Surrogate-model predictions

| compound | space group | case | method | remark | result |
|---|---|---|---|---|---|
| α-Al2O3 | R-3c | P_Al-Sn_Al associate | ML-predicted HSE06 | - | pair binding energy (P_Al (q = -4) + Sn_Al (q = -1) ⇌ (P_Al-Sn_Al) (q = -5), energy released on pairing) 0.37 eV |
| monoclinic HfO2 | - | P_Hf-Te_O associate | estimated HSE06 | - | pair binding energy (P_Hf (q = -1) + Te_O (q = 0) ⇌ (P_Hf-Te_O) (q = -1), energy released on pairing) 1.81 eV |
| α-GaN | - | In_Ga-V_Ga associate | ML-predicted HSE06 | - | pair binding energy (In_Ga (q = 0) + V_Ga (q = -1) ⇌ (In_Ga-V_Ga) (q = -1), energy released on pairing) 0.14 eV |
| 3C-SiC | F-43m | Al_Si-O_i associate | ML-estimated HSE06 | shallow levels aren't counted | acceptor level (0/-) above Ev 1.29 eV |
| monoclinic ZrO2 | - | Ge_Zr-Zr_i associate | ML-predicted HSE06 | - | pair binding energy (Ge_Zr (q = -2) + Zr_i (q = +2) ⇌ (Ge_Zr-Zr_i) (q = 0), energy released on pairing) 2.27 eV |